Estimates, from a fitted model

For each compound: ML-estimated room-temperature thermal conductivity [W m⁻¹ K⁻¹]; ML-estimated Debye characteristic temperature [K]
Ba1 P2 Sn1 [I4̄2d]: 2.74 253
Ba1 Bi1 Cl1 Pb1 Se3: 0.52 170
Cu₀.₆Ga₀.₀₀₈In₀.₁₉₂Sn₀.₂: 54 255
Yb3Ga5O12: 5.9 507
B2 Cd1 Te4: 2.81 202
Sm1.95Ce0.05O3: 2.73 372
Hg₀.₃₁Zn₀.₆₉SnAs₂: 2.29 250
KLi3Sb2S5: 0.95 229
Cd3 F15 Na1 Ni4: 2.18 370
Ni1 Sn1 Ta1: 10.8 299
Mg26Co2Si9Ge5: 4.84 465
O20 P4 Sr1 Te1 Zn6: 1.87 449
Ge1 Hg2 S4: 0.83 187
Eu3 Fe8 Si6: 4.92 376
Mn1 Sb1 Se3: 1.47 182
Ba4 Se10 Zr3: 0.68 225
Ca₁.₀₀₄Na₀.₀₄₉₁Mg₀.₉₃₂₉Fe₀.₀₁₁Mn₀.₀₀₃C₂O₆: 6.0 577
Ga5 La3 O12: 4.62 452
Ca0.2Ba0.8O: 1.45 312
Ni1 Rh1 Sb1: 24.3 297
RbAg2I3: 0.164 94.8
As1 K1 Sr1: 1.54 220
Na3 O3 Sc1: 4.17 513
Ga3 Sb7 Sn1: 3.30 224